Q: What does ML-r²SCAN with HSE06's shift give for non-crystalline Ba–Nb–O (41.9 at.% Ba, 4.7 at.% Nb and 53.5 at.% O) (remark: a learned potential made the glass; this method failed a lab check)?
A: The predicted Tauc gap energy E$_{T}$ is 3.77 eV.

Task: estimate the ML-r2SCAN result for Mo3C on amorphous HfO2 (remark: a learned potential made the glass).
Answer: work of separation W$_{sep}$ without relaxation 2.46 J m-2

Q: What does ML-r2SCAN give for Ca$_{3}$Sb$_{2}$Se$_{2}$O$_{4}$ (space group R-3m)?
A: The formation enthalpy is -2.11 eV/atom.

Task: estimate the ML-PBEsol result for VGa(001) (space group Cmcm).
Answer: workfunction 4.39 eV

Q: What does ML-r²SCAN with HSE06 band edges give for the point defect Co$_\text{Zn}$ in double perovskite Ba$_{2}$ZnMoO$_{6}$ (in the growth limit that most favours this defect) (remark: further charges may be stable)?
A: The ΔH$_{f}$ (E$_{F}$ = E$_{VBM}$ + E$_{g}$/2) is -0.39 eV.

Task: estimate the ML model of the study of adsorption in HSE06+D4 (starting from r²SCAN's structures) result for Lu$_{2}$In$_{4}$O$_{9}$(01-12) (space group P-3c1).
Answer: adsorption energy ΔE_F calculated with HSE06+D4 0.96 eV

Task: estimate the ML model of the study of adsorption in HSE06+D4 (starting from r²SCAN's structures) result for SrSmCuS$_{3}$(100) (space group Pnma).
Answer: HSE06-D4 adsorption energy of H$_{2}$O -1.01 eV

Q: What does ML-HSE06 + spin-orbit coupling give for an InP/Hg$_{0.5625}$Zn$_{0.4375}$Se heterostructure, (001) orientation, at the in-plane lattice constant of InP (remark: this method failed a lab check)?
A: The valence band offset (InP relative to Hg$_{0.5625}$Zn$_{0.4375}$Se) is -0.05 eV.

Task: estimate the ML-r2SCAN result for Sc$_{2}$ZrAgCu$_{2}$Mn$_{3}$ (space group Amm2).
Answer: ħω_p 2.11 eV

Task: estimate the ML-r²SCAN+rVV10 result for Rb$_{2}$PtBr$_{4}$(001) (space group I4/mmm).
Answer: IP 4.72 eV

Q: What does ML-r2SCAN give for Zr3Cu2Ir (space group P4/mmm)?
A: The ħω_p is 4.08 eV.

Task: estimate the ML-r²SCAN with HSE06's shift result for amorphous Te21Ga18Se61 (remark: a learned potential made the glass; this method failed a lab check).
Answer: predicted Tauc gap energy E$_{T}$ 1.01 eV